RbMg₂H₅ [Pnma] by ML-HSE06 → predicted least direct gap 4.63 eV